Machine-learned estimates follow: all values approximate what the named method would give, and none is a calculation or measurement. Some random noise has been added.

Turning to an interface holding a sheet density of 1.3e15 Al atoms per cm² between TiN(001) and SiO2(001) (α-cristobalite structure) (remark: not checked against measurements), the ML-estimated r2SCAN relaxed separation work amounts to 1.53 J/m2.
ML-estimated r2SCAN+rVV10 puts the work of separation for an overlayer of CuZn(110) on CuAl2-type Ni2B(101) with N impurities at 1.0e15 cm⁻² at the buried interface (remark: this method has passed no lab check, and failed one on pairs that react) at about 1.7 J/m².
The ML-estimated r2SCAN+rVV10 interfacial work of separation for the CuPd(110)/rutile-type RuO2(100) junction incorporating Cl at 0.62 monolayer coverage (remark: this method has passed no lab check, and failed one on pairs that react) is 0.6 J/m2.
With ML-estimated r2SCAN+rVV10, the relaxed work of separation (cost per unit area of detaching the film, with the impurity on the more favourable face) for W(110) on matlockite-type LaOBr(001) with 1.0e15 Cr atoms per square centimetre between them (remark: this method failed a lab check: a work of adhesion's change between two substrates) is 0.9 J/m2.
The short answer is that the ML-estimated r2SCAN relaxed separation energy per unit area for TaB(111) (CrB structure) coated with Ru(0001), with 3.3e14 atoms/cm² of Cl at the boundary (remark: not checked against measurements) is about 1.28 J/m2.
Modelling the Al(111)-on-TaSi2(11-21) (C40 structure) interface carrying Cl at 1/4 monolayer coverage (remark: this method has passed no lab check, and failed one on pairs that react) with ML-estimated r2SCAN+rVV10, one finds that the relaxed work of separation (cost per unit area of detaching the film, with the impurity on the more favourable face) is 1.0 J/m2.
Within ML-estimated r2SCAN+rVV10, the relaxed adhesion energy (work per area to split the interface, minimized over which surface keeps the impurity) for the Sn(100)/W-ended WC(0001) (tungsten carbide structure) boundary decorated with 0.20 ML of Cr (remark: this method has passed no lab check, and failed one on pairs that react) comes to 3.0 J/m².
The table lists the ML-estimated r2SCAN+rVV10 relaxed work of separation for the CuAu(101)/V2C(110) (ζ-Fe2N structure) interface with S at 11.7 atoms per nm² (remark: this method has passed no lab check, and failed one on pairs that react) as 1.20 J/m².
[ML-estimated r2SCAN] The work of separation for a film of Nb(110) on CaF2(111) (fluorite structure) with 11.0 B atoms per square nanometre at the interface (remark: not checked against measurements) is about 0.20 J/m².
Applied to a film of Sb(0001) on MnP-type NiGe(011) with Si at an areal density of 11.2 nm^-2 at the interface (remark: not checked against measurements), ML-estimated r2SCAN gives the relaxed separation energy per unit area as about 0.27 J/m2.
Based on ML-estimated r2SCAN+rVV10, the separation energy per unit area (after relaxation, impurity kept on the side that minimizes the energy) for AgMg(110) bonded to In2O3(110) (bixbyite structure) with an amount of Cl equivalent to 0.17 ML in between (remark: this method failed a lab check: a work of adhesion's change between two substrates) is estimated at 1.6 J/m2.
According to ML-estimated r2SCAN+rVV10, the relaxed work of adhesion for Ag(001)/Al2O3(0001) (corundum structure) with 4.1 atoms of B per square nanometre between film and substrate (remark: this method failed a lab check: a work of adhesion's change between two substrates) equals about 1.52 J/m2.
